Predictions of a model fitted to DFT for possibly hypothetical materials:

* trigonal Sr3MnNb2O9 in P-3m1, evaluated at temperature T = 300 K: ML-r2SCAN+U percentage contribution of four-phonon processes to the scattering of heat-carrying phonons 20
* orthorhombic Cr4Tc2CoAl2B6 in Cmmm: ML-DFT-PBEsol Fermi-level density of states 0.53 per eV per atom
* cubic Mo3Sb in Pm-3n: ML-DFT (r2SCAN) F_vib(1000 K) -359 meV/atom
* rhombohedral Sc3ZrNi4 in R-3m: ML-DFT (r2SCAN) imaginary part of the dielectric function at 633 nm 9
* monoclinic La3Ni7As4 in C2/m: ML-DFT (r2SCAN) imaginary part of the dielectric function at 633 nm 18
* rhombohedral Ti12Pt2O3 in R3m: ML-DFT (r2SCAN) real part of the dielectric function at 633 nm 1
* monoclinic Na2CeUN4 in P2/m: ML-hybrid DFT (HSE06) predicted minimum direct band gap 2.6 eV
* monoclinic P2S3 in C2/c: ML-r2SCAN+U universal anisotropy factor AU 5